formula	symmetry	functional	static dielectric constant κ
Mg7V9Ni2I24Br12	P1	ML-r²SCAN+U+rVV10 and PBEsol+U	7.0
Hf2MgSn3O11	I41/amd	ML-r2SCAN	14.4
Ag2HgSiTe3S	Cm	ML-r²SCAN and r²SCAN+rVV10	15.3
Tb2ZnTiO6	P21/c	ML-r²SCAN and HSE06	27.6
Y2Se2(Se2)	C2/m	ML-HSE06	12.9
Ag8Sb5As3S16	P1	ML-r²SCANh	14.9
Ba6Na4Fe5Rh6O25	Ima2	ML-HSE06	16.7
CsCd4Fe5S12	P1	ML-r2SCAN	10.6
Ba2WO5	I4cm	ML-r2SCAN	17.1
SrYGaO4	P21/c	ML-r2SCAN	13.1
Zr3GeO8	I-42m	ML-r2SCAN	23.1
Na2MgSnS4	P2/m	ML-r²SCAN+rVV10	12.7
Ca2PdF6	Cmce	ML-r2SCAN	6.7
Cu3(SeO3)2I2	C2/m	ML-r²SCAN+rVV10 and HSE06	9.4
Ni4Ta2O9	P-3c1	ML-r2SCAN	13.9
CdSb2O4	P21/c	ML-r2SCAN	12.3
C6H15ClN4O2	P1	ML-HSE06	4.13
Cs2RbLi3Zn6O9	C2/m	ML-r²SCAN and HSE06	10.6
SrZn3O4	Cmmm	ML-r²SCANh	20.0
Ag15Sb5Te8S12	P1	ML-r2SCAN	14.6
Hf8SnTe7Se32	C2/m	ML-r²SCAN and r²SCAN+rVV10	36.3
BaZn2Cd3B12O24	P2/m	ML-r2SCAN	8.3
ThNI	P4/nmm	ML-r2SCAN	16.7
YTiO3Br	C2/m	ML-r2SCAN	21.7
Sr3GaS4Cl	Pnma	ML-r²SCAN and r²SCAN+rVV10	11.6
Sr2Zr2Ga2CO11	P-4m2	ML-r2SCAN	20.0
Pr2O2S	Imm2	ML-r²SCAN and HSE06	14.0
CsAgTe	P4/nmm	ML-r2SCAN	10.4
Li4Al3Cd6InS14	Pmc21	ML-r²SCAN+rVV10	7.9
KBa5Zr5NbO18	Pmmm	ML-r2SCAN	89
Al8Zn2P8SeO	Pna21	ML-r²SCANh	9.4
SiMnO3	Pbam	ML-HSE06	8.7